Neural-network predictions for known or invented materials.

Crystal, Theory, Remark, Result
Sm0.8Mg0.2O1.4/4H-SiC gate stack, ML-r2SCAN with hybrid band edges, a learned potential made the glass; this method failed a lab check; 4f levels left out, ΔEc (Sm0.8Mg0.2O1.4 minus 4H-SiC) -0.21 eV
B0.8Hf0.2O1.6/InGaAs2 gate stack, ML-r2SCAN with hybrid band edges, a learned potential made the glass; this method failed a lab check, ΔEc (B0.8Hf0.2O1.6 minus InGaAs2) 4.40 eV
amorphous Si0.5Y0.5O1.5N0.17 on Si, ML-r2SCAN with hybrid band edges, a learned potential made the glass; this method failed a lab check, ΔEc (Si0.5Y0.5O1.5N0.17 minus Si) 2.06 eV
Ba0.5Ta0.5O1.07N0.46/4H-SiC gate stack, ML-r2SCAN with hybrid band edges, a learned potential made the glass; this method failed a lab check, ΔEc (Ba0.5Ta0.5O1.07N0.46 minus 4H-SiC) 0.26 eV
amorphous Ho0.5Zn0.5O1.07N0.12 on GaN, ML-r2SCAN with hybrid band edges, a learned potential made the glass; this method failed a lab check; 4f levels left out, ΔEc (Ho0.5Zn0.5O1.07N0.12 minus GaN) 0.34 eV
BTmO3/Si gate stack, ML-r2SCAN with hybrid band edges, a learned potential made the glass; this method failed a lab check; 4f levels left out, ΔEc (BTmO3 minus Si) 2.27 eV
HfO2/Ge gate stack, ML-r2SCAN with hybrid band edges, a learned potential made the glass; this method failed a lab check, ΔEc (HfO2 minus Ge) 2.70 eV
In0.7Zn0.3O1.35/GaN gate stack, ML-r2SCAN with hybrid band edges, a learned potential made the glass; this method failed a lab check, ΔEc (In0.7Zn0.3O1.35 minus GaN) -1.61 eV